These calculated values have been blurred a little, so none is exact.

For a system consisting of a hydrogen interstitial defect complexed with substitutional fluorine on the oxygen site in rutile SnO2, the approximate HSE06 hybrid DFT binding energy (positive if they attract) (between neutral defects) is about -0.44 eV.
For substitutional strontium on the hafnium site complexed with substitutional nitrogen on the oxygen site in monoclinic HfO2 (P21/c, no. 14) (remark: N_O–Sr_Hf(0) has rearranged away from the named sites; the host may rearrange around N_O–Sr_Hf(0)), approximate HSE06 hybrid DFT gives the metastable transition level below conduction band (+1/0) as about 3.96 eV.
The transition level above valence band (0/-2) obtained with approximate r2SCAN meta-GGA for substitutional magnesium on the hafnium site complexed with substitutional barium on the hafnium site in monoclinic HfO2 (P21/c, no. 14) (remark: the host may rearrange around Ba_Hf–Mg_Hf(0); the host may rearrange around Ba_Hf–Mg_Hf(-2)) is about 0.2 eV.
For the binding energy (positive if they attract) (between neutral defects) of substitutional phosphorus complexed with substitutional beryllium in diamond (C), approximate HSE06 hybrid DFT yields 5.50 eV.
Q: What is the approximate r2SCAN (Ansatz, on VASP's structure) shift of the electron barrier for sample 1 of silicon contacted by amorphous Co0.50Si0.50 with the Si atom at site 2 of plane 2 (adjacent to 1 Co and 4 Si) replaced by As? A: -0.1 eV.
Evaluating the transition level above valence band (+2/+1) for a fluorine interstitial defect complexed with substitutional gallium on the indium site in cubic In2O3 (remark: Ga_In–F_i(+2) can rearrange into a lower defect; Ga_In–F_i(+1) can rearrange into a lower defect; Ga_In–F_i(+1) is lower with its parts further apart; Ga_In–F_i can rearrange into a lower defect) with approximate PBE0 gives about 0.5 eV.
In approximate PBE0, the transition level above valence band (0/-1) associated with Fe on Ga's site next to Zn on Ga's site in β-Ga2O3 (C2/m) is about 1.85 eV.
What does approximate r2SCAN meta-GGA give for the shift of the band offsets (Al0.25Ga0.75As less GaAs) of scandium substituted for aluminum or gallium at the interface between Al0.25Ga0.75As and the GaAs(001) substrate (at a coverage of 1.56 × 10¹⁴ atoms cm⁻²)? about 0.0 eV.
The short answer is that the approximate r2SCAN meta-GGA upper bound on the migration barrier (within the (0 1 0) plane) for tantalum hopping between interstitial positions in ordered ferroelectric HfZrO4 (charge state +5) (remark: The r2SCAN search in the smaller supercell gave a path whose top lies 0.3 eV above this path's highest saddle in that same cell; r2SCAN's barrier changed by -0.65 eV from the smaller supercell to the larger, so it may not be converged in the cell's size) is 2.5 eV.
Entry for the Si(100) [Fd-3m]/CaWO4(001) [I41/a] heterojunction: approximate r2SCAN+rVV10 with HSE06 band edges valence offset (film less substrate) = 5.21 eV.
The predicted segregation energy (from the interior of Ge) for N in place of Ge or Si at the interface of Ge on Si(110) (1.59×10¹⁴ per cm²) (remark: another sort of site lies lower), using approximate HSE06 hybrid DFT, is -0.6 eV.
